Output of a DFT surrogate for materials that may not exist (not calculations):

We ran ML-DFT-HSE06 on LaAgSnTe3 (P21/m) and found that its predicted band gap is 1.3 eV.